Properties predicted by machine learning for real and hypothetical materials.

ML-r²SCAN+rVV10 run on non-crystalline Ge0.83Si0.17Ox (remark: a learned potential made the glass) finished: Young's modulus = 46 GPa
ML-r2SCAN meta-GGA run on ZnYTe6 (Cm) finished: shear modulus = 11 GPa
ML-r2SCAN meta-GGA run on YPt2Ge2 (P4/nmm), (001) slab finished: work function = 4.1 eV
ML-HSE06 hybrid DFT run on non-crystalline lanthanum tantalum silicon oxynitride (La0.39Ta0.34Si0.27O1.225N0.5) (remark: a learned potential made the glass) finished: predicted gap with tail states = 3.9 eV